Rough figures, taken from calculations and perturbed at random

When Cl on Te's site next to Cl on Te's site in zinc-blende CdTe (F-43m) is calculated with approximate HSE (remark: the host may rearrange around Cl_Te–Cl_Te(0)), the transition level below conduction band (+2/0) is -0.11 eV.
When a pair made of substitutional S and substitutional S in diamond (C) is calculated with approximate HSE, the transition level below conduction band (0/-1) is 1.64 eV.
When a pair made of an O vacancy and a Hf-for-Al substitution in sapphire (Al₂O₃) is calculated with approximate HSE, the transition level below conduction band (+1/0) is 2.63 eV.
When a vacancy of Ga next to interstitial F in wurtzite GaN (P63mc) is calculated with approximate HSE (remark: v_Ga–F_i(0) can rearrange into a lower defect; v_Ga–F_i can rearrange into a lower defect), the transition level below conduction band (+1/0) is 2.08 eV.
We ran approximate HSE on a pair made of a N-for-C substitution and a C-on-Si antisite in 4H-SiC (P6₃mc) and found that its transition level below conduction band (0/-1) is 0.33 eV.
When a pair made of a F interstitial and a C-for-O substitution in quartz (SiO₂) (P3₂21) is calculated with approximate HSE (remark: C_O–F_i(-3) can rearrange into a lower defect; C_O–F_i(-3) may not be converged; C_O–F_i can rearrange into a lower defect), the transition level below conduction band (-1/-3) is 1.39 eV.
We ran approximate HSE on a pair made of a W vacancy and a Re-for-W substitution in 2H-WSe₂ and found that its transition level below conduction band (0/-1) is 1.36 eV.
We ran approximate HSE on a pair made of a N-for-S substitution and a C-for-S substitution in 2H-WS₂ (P6₃/mmc) (remark: C_S–N_S(-2) has its parts in two layers; C_S–N_S(-3) has its parts in two layers; at or just beyond a band edge in HSE06) and found that its transition level below conduction band (-2/-3) is 0.12 eV.
When a pair made of a Hf vacancy and a F-for-O substitution in monoclinic HfO₂ (P2₁/c) is calculated with approximate HSE (remark: the host may rearrange around F_O–v_Hf(0); the host may rearrange around F_O–v_Hf(-1)), the transition level below conduction band (0/-1) is 3.69 eV.
We ran approximate HSE on a pair made of a Hf-for-La substitution and a F-for-O substitution in A-La₂O₃ and found that its transition level below conduction band (+1/-1) is 0.69 eV.
We ran approximate HSE on a pair made of a Ta-for-Hf substitution and an Al-for-Hf substitution in monoclinic HfZrO₄ (Pc) (chemically ordered alloy) and found that its transition level below conduction band (+1/0) is 4.51 eV.
We ran approximate HSE on a vacancy in diamond cubic Si and found that its transition level below conduction band (+2/+1) is 1.01 eV.
When a pair made of a S vacancy and a Nb-for-Mo substitution in 2H-MoS₂ (P6₃/mmc) is calculated with approximate HSE, the transition level below conduction band (0/-1) is 1.48 eV.
When a pair made of a Si-for-Zr substitution and a Nb-for-Zr substitution in monoclinic ZrO₂ is calculated with approximate HSE, the transition level below conduction band (+1/0) is 1.17 eV.
We ran approximate HSE on a pair made of a Ti-for-Si substitution and a Si-on-N antisite in beta-Si₃N₄ (remark: some electrons of Si_N–Ti_Si(-3) may be the host's own; some electrons of Si_N–Ti_Si(-4) may be the host's own; Si_N–Ti_Si(-4) may not be converged) and found that its transition level below conduction band (-3/-4) is 0.32 eV.